Crystal  Space group  Method  Vibrational Helmholtz free energy at 298 K [meV atom⁻¹]
Hf$_{8}$TaPb$_{2}$C$_{8}$  P$\bar{3}$m1  ML-DFT-r2SCAN  23
Rb$_{2}$TlBaF$_{6}$  Fm$\bar{3}$m  ML-r2SCAN+U  -53
Cs$_{2}$PdBr$_{4}$  P4/mmm  ML-r2SCAN+rVV10  -75
As  R$\bar{3}$m  ML-r2SCAN+rVV10  -31
Ba2Ge3O8  P3  ML-DFT-r2SCAN  29
BaAl2Ge2O8  P-3  ML-DFT-r2SCAN  49
Mg$_{3}$Ni$_{2}$O$_{5}$  Immm  ML-r2SCAN+U  51
VNiB$_{2}$  P6$_{3}$/mmc  ML-DFT-r2SCAN  63
Ti$_{7}$Mn$_{23}$Fe$_{7}$B$_{27}$  Cmcm  ML-DFT-r2SCAN  52
CrVO$_{2}$Br$_{2}$  Pmm2  ML-r2SCAN+U  14
BiYSe$_{3}$  R3m  ML-r2SCAN+rVV10  -49
Ru$_{2}$AgGe  Fm$\bar{3}$m  ML-DFT-r2SCAN  -24
KGdW$_{2}$O$_{8}$  Pbcn  ML-DFT-r2SCAN  33
Rb$_{4}$Na$_{4}$TiGeO$_{8}$  P$\bar{1}$  ML-DFT-r2SCAN  6
YNiGa$_{4}$  Cmcm  ML-DFT-r2SCAN  -29
MgGa2S4  R-3m  ML-r2SCAN+rVV10  4
InUCl$_{4}$  C2/c  ML-r2SCAN+U  -55
Rh(CO$_{3}$)F  P$\bar{6}$2c  ML-r2SCAN+U  77
Nd$_{3}$CuGeS$_{7}$  P6$_{3}$  ML-r2SCAN+rVV10  -10
Eu7H12Cl2  P-6  ML-DFT-r2SCAN  65
KUO3  Pnma  ML-r2SCAN+U  7
ZrO  I4$_{1}$md  ML-DFT-r2SCAN  37
CaZnCdW$_{2}$CO$_{9}$  P2$_{1}$/c  ML-r2SCAN+rVV10  45
SrV$_{2}$SiO$_{8}$  P$\bar{3}$  ML-DFT-r2SCAN  54
RbYCaF6  P21/m  ML-DFT-r2SCAN  3
LaCoSO6  P312  ML-r2SCAN+U  65
Ca$_{12}$Lu$_{2}$B$_{20}$S$_{3}$O$_{42}$  P$\bar{1}$  ML-DFT-r2SCAN  83
Ba$_{3}$MnS$_{5}$  I4/mcm  ML-r2SCAN+rVV10  -33
Ag$_{3}$PdGd$_{3}$O$_{8}$  C2/m  ML-DFT-r2SCAN  11
PoTeS  C2/m  ML-r2SCAN+rVV10  -59
OCl$_{2}$F$_{8}$  P2$_{1}$/c  ML-DFT-r2SCAN  11
TlV2O5  Cmc21  ML-r2SCAN+U  26